Surrogate-model predictions

[estimated HSE06] wurtzite BeO (P63mc), K on Be's site next to Y on Be's site (remark: shallow levels aren't counted): Ec − ε(0/2-) = 1.03 eV
[ML-estimated HSE06] antiferrodistortive SrTiO3, complex formed by B at the Sr position and Sc at the Ti position (remark: shallow levels aren't counted): Ec − ε(0/2-) = 0.16 eV
[ML-HSE06] β-Si3N4 (P6_3/m), complex formed by La at the Si position and a Si vacancy (remark: shallow levels aren't counted): Ec − ε(1+/0) = 4.89 eV
[estimated HSE06] theta-Al2O3, complex formed by C at the O position and Ta at the Al position (remark: shallow levels aren't counted): Ec − ε(1+/0) = 3.05 eV